formula & theory & remark & formation energy per atom (ΔE$_{f}$) [eV/atom] \\
\hline
amorphous silicon aluminum lanthanum oxynitride (Si$_{0.53}$Al$_{0.4}$La$_{0.07}$O$_{1.156}$N$_{0.406}$) & ML-r²SCAN & a learned potential made the glass & -2.51 \\
amorphous Ta$_{0.46}$Si$_{0.35}$Mg$_{0.14}$Ti$_{0.05}$O$_{2.09}$ & ML-r²SCAN & a learned potential made the glass & -2.95 \\